Learned estimates of DFT results for known or invented materials

At the ML-r2SCAN+rVV10 level, B2 potassium iodide (T/K = 300) shows a lattice contribution to thermal conductivity in the isotopically pure limit of 1.03 W/mK.
At the ML-r2SCAN level, orthorhombic As1 Ba2 Bi1 O6 [Cmc2_1, no. 36] (T/K = 300) shows a lattice contribution to thermal conductivity in the isotopically pure limit of 1.15 W/mK.